Output of a DFT surrogate for materials that may not exist (not simulated directly).

Q: What does ML-r2SCAN+rVV10 give for Lu5In2Te2 (R-3, rhombohedral)?
A: The bulk resistivity × electron mean free path is 46.5 ×10⁻¹⁶ Ω m².

Q: What does ML-r2SCAN+rVV10 give for ZrBi (Fm-3m)?
A: The bulk resistivity × electron mean free path is 13.0 ×10⁻¹⁶ Ω m².

Task: estimate the ML-r²SCAN result for YHf3Ti3Zn3Ge2Rh (P42/nnm, tetragonal).
Answer: bulk resistivity × electron mean free path 29.3 ×10⁻¹⁶ Ω m²

Task: estimate the ML-r²SCAN result for RaPt2O4 (I41/a, tetragonal).
Answer: bulk resistivity × electron mean free path 34.9 ×10⁻¹⁶ Ω m²

Task: estimate the ML-r²SCAN result for MnCo4Zn (C2/m, monoclinic).
Answer: bulk resistivity × electron mean free path 9.9 ×10⁻¹⁶ Ω m²

Task: estimate the ML-r2SCAN+rVV10 result for Gd2SnSe (R-3m, rhombohedral).
Answer: bulk resistivity × electron mean free path 43.0 ×10⁻¹⁶ Ω m²

Q: What does ML-r²SCAN give for La3BC3 (Cmcm, orthorhombic)?
A: The bulk resistivity × electron mean free path is 249 ×10⁻¹⁶ Ω m².

Q: What does ML-r²SCAN give for La2Rh3Sn (Fmmm)?
A: The bulk resistivity × electron mean free path is 26.4 ×10⁻¹⁶ Ω m².